Estimated by a model fitted to DFT

surrogate HSE06 gives the arsenic–zinc complex (AsS–ZnMo) in molybdenite (moly disulfide) [P63/mmc, No. 194] (remark: shallow levels aren't counted) a (+1/0) charge transition level above the VBM of 0.07 eV.

ML-estimated HSE06 predicts that a carbon interstitial defect adjacent to a vanadium interstitial defect in cubic scandium sesquioxide has a pair binding energy for neutral pair from neutral constituents (isolated defects minus complex) of 2.72 eV.

estimated r2SCAN gives the yttrium–vacancy pair moving on the carbon sublattice in 3C-carborundum [F-43m, No. 216] (charge state +3) a migration barrier of 5.8 eV.

surrogate HSE06 gives the indium–nickel complex (In_Hf–Ni_i) in monoclinic hafnium(IV) oxide (remark: shallow levels aren't counted) a (0/-1) charge transition level below the CBM of 2.15 eV.

ML-predicted HSE06 predicts that the carbon–gallium complex (C_Ga–Ga_i) in β-gallium sesquioxide (remark: shallow levels aren't counted) has a (+1/0) charge transition level above the VBM of 3.85 eV.

surrogate r2SCAN predicts that Co migration by the interstitial mechanism in BN [P63/mmc] (hexagonal, charge +1) has a migration barrier of 0.18 eV.

ML-estimated HSE06 gives the tellurium–vacancy pair moving on the oxygen sublattice in α-quartz germanium(IV) oxide [P3121, No. 152] (charge state 0) a migration barrier of 3.98 eV.

surrogate HSE06 predicts that the indium–oxygen complex (In_Zn–O_i) in zincblende zinc monoselenide [F-43m, No. 216] has a pair binding energy for (In_Zn-O_i)⁺¹ formed from In_Zn⁺¹ + O_i⁰ (isolated defects minus complex) of 0.07 eV.

ML-predicted HSE06 gives the phosphorus–vacancy pair moving on the lanthanum sublattice in hexagonal lanthanum sesquioxide [P-3m1, No. 164] (charge state -1) a migration barrier of 2.35 eV.

estimated HSE06 gives substitutional carbon on the yttrium site adjacent to a vanadium interstitial defect in cubic yttrium sesquioxide a pair binding energy for (C_Y-vanadium_i)⁺⁴ formed from C_Y⁺¹ + vanadium_i⁺³ (isolated defects minus complex) of 0.97 eV.

ML-predicted HSE06 gives the niobium–phosphorus complex (NbTi–PTi) in anatase titanium(IV) oxide (remark: shallow levels aren't counted) a (+2/0) charge transition level above the VBM of 3.56 eV.

surrogate HSE06 predicts that Se on N's site next to a vacancy of N in wurtzite AlN [P63mc] has a pair binding energy for (Se_N-V_N)⁺⁴ formed from Se_N⁺¹ + V_N⁺³ (isolated defects minus complex) of -1 eV.